Estimated by a model fitted to DFT

With ML-predicted r²SCAN+rVV10, we obtain for a hexagonal ScB2(10-11)/B2 VTc(100) junction a work per unit area to separate the interface into two free surfaces of 4.6 J m-2. With ML-predicted r²SCAN+rVV10, we obtain for Fd-3m LuRh2(111) on F-43m InSb(111)A (remark: this method failed a lab check: work of separation) a work per unit area to separate the interface into two free surfaces of 2.4 J m-2. Calculations on a trigonal Li2CeP2(0001)/rhombohedral LaAlO3(0001) junction with ML-predicted r²SCAN+rVV10 yield a work per unit area to separate the interface into two free surfaces of 0.9 J m-2. With ML-predicted r²SCAN+rVV10, we obtain for a cubic Ge(100)/tetragonal Th2N2Te(102) junction a work per unit area to separate the interface into two free surfaces of 1.4 J m-2. Calculations on a hexagonal Ti5Si3(10-10)/cubic Nb3Sn(100) junction with ML-predicted r²SCAN+rVV10 yield a work per unit area to separate the interface into two free surfaces of 3.9 J m-2. With ML-predicted r²SCAN+rVV10, we obtain for P63/mmc Zr2InN(0001) on P-62m Pd2Si(0001) a work per unit area to separate the interface into two free surfaces of 4.4 J m-2. Calculations on an orthorhombic W2C(101)/tetragonal CoPt(101) junction with ML-predicted r²SCAN+rVV10 yield a work per unit area to separate the interface into two free surfaces of 4 J m-2. With ML-predicted r²SCAN+rVV10, we obtain for Zn(0001) on Ta2C(0001) (remark: this method has passed no lab check, and failed one on pairs that react) a reversible work per unit area to separate the interface into two free surfaces of 3.4 J m-2. Calculations on a monoclinic HfTe3(001)/hexagonal Co(0001) junction with ML-predicted r²SCAN+rVV10 yield a work per unit area to separate the interface into two free surfaces of 1.4 J m-2. With ML-predicted r²SCAN+rVV10, we obtain for an antifluorite Rh2P(111)/fluorite-type RaF2(111) junction (remark: this method failed a lab check: work of separation) a work per unit area to separate the interface into two free surfaces of 1.1 J m-2. With ML-predicted r²SCAN+rVV10, we obtain for Fm-3m K2Se(110) on Pmc21 AlGaN2(010) [wurtzite (10-10)] a work per unit area to separate the interface into two free surfaces of 1 J m-2. Calculations on a TiSi2(010) [Cmcm]/C15 ZrW2(110) junction with ML-predicted r²SCAN+rVV10 yield a work per unit area to separate the interface into two free surfaces of 4.7 J m-2. Calculations on a tetragonal Mo2B(101)/α-MoB(001) junction with ML-predicted r²SCAN+rVV10 yield a work per unit area to separate the interface into two free surfaces of 5 J m-2. With ML-predicted r²SCAN+rVV10, we obtain for a tetragonal Co2B(101)/cubic LaTe(100) junction a work per unit area to separate the interface into two free surfaces of 2.2 J m-2. With ML-predicted r²SCAN+rVV10, we obtain for a cubic LaSn3(111)/orthorhombic InI(010) junction (remark: this method failed a lab check: work of separation) a work per unit area to separate the interface into two free surfaces of 0.6 J m-2. Calculations on a fcc Au(111)/tetragonal Pd4Se(110) junction with ML-predicted r²SCAN+rVV10 yield a work per unit area to separate the interface into two free surfaces of 2.7 J m-2. With ML-predicted r²SCAN+rVV10, we obtain for a double perovskite Ca3WO6(001)/cubic GaP(110) junction a work per unit area to separate the interface into two free surfaces of 1.2 J m-2. Calculations on a B2 TiRe(111)/orthorhombic Pd3S(001) junction with ML-predicted r²SCAN+rVV10 yield a work per unit area to separate the interface into two free surfaces of 4.5 J m-2. With ML-predicted r²SCAN+rVV10, we obtain for Cmcm HfTe5(010) on P63/m LaBr3(10-10) (remark: this method failed a lab check: work of separation) a work per unit area to separate the interface into two free surfaces of 0.2 J m-2. With ML-predicted r²SCAN+rVV10, we obtain for a tetragonal CoSn2(110)/tetragonal W2B(101) junction a work per unit area to separate the interface into two free surfaces of 3.4 J m-2. Calculations on a hcp Tl(10-10)/bcc Mo(100) junction with ML-predicted r²SCAN+rVV10 yield a work per unit area to separate the interface into two free surfaces of 2.5 J m-2. With ML-predicted r²SCAN+rVV10, we obtain for a cubic HfN(100)/WC-type ZrTe(10-10) junction a work per unit area to separate the interface into two free surfaces of 1.2 J m-2. With ML-predicted r²SCAN+rVV10, we obtain for a hexagonal Nb2GaC(0001)/rhombohedral MoB2(10-14) junction a work per unit area to separate the interface into two free surfaces of 5.1 J m-2. Calculations on Ag(111) on VN(110) with ML-predicted r²SCAN+rVV10 (remark: this method has passed no lab check, and failed one on pairs that react) yield a reversible work per unit area to separate the interface into two free surfaces of 2 J m-2. With ML-predicted r²SCAN+rVV10, we obtain for a rhombohedral NaInSe2(10-14)/cubic SrZrO3(100) junction a work per unit area to separate the interface into two free surfaces of 1.2 J m-2. With ML-predicted r²SCAN+rVV10, we obtain for a cubic LaTe(100)/α-Ti3AlC2(0001) junction a work per unit area to separate the interface into two free surfaces of 1.9 J m-2. With ML-predicted r²SCAN+rVV10, we obtain for P63/mmc Tc(10-11) on R-3m PdCoO2(01-12) a work per unit area to separate the interface into two free surfaces of 3.6 J m-2. With ML-predicted r²SCAN+rVV10, we obtain for a hexagonal Hf(0001)/half-Heusler LiZnP(110) junction (remark: this method failed a lab check: work of separation) a work per unit area to separate the interface into two free surfaces of 2.5 J m-2. Calculations on a MAX-phase Ti2GaN(0001)/tetragonal Hf3Si2(111) junction with ML-predicted r²SCAN+rVV10 yield a work per unit area to separate the interface into two free surfaces of 4.3 J m-2. With ML-predicted r²SCAN+rVV10, we obtain for Ti(0001) on Ta-terminated Ta2AlC(0001) (remark: this method has passed no lab check, and failed one on pairs that react) a reversible work per unit area to separate the interface into two free surfaces of 5 J m-2. With ML-predicted r²SCAN+rVV10, we obtain for a cubic PtSn2(110)/cubic ScPtSb(100) junction (remark: this method failed a lab check: work of separation) a work per unit area to separate the interface into two free surfaces of 1.5 J m-2. Calculations on Cmmm BiTi8O7(010) on P63/m PrBr3(10-10) with ML-predicted r²SCAN+rVV10 (remark: this method failed a lab check: work of separation) yield a work per unit area to separate the interface into two free surfaces of 0.6 J m-2.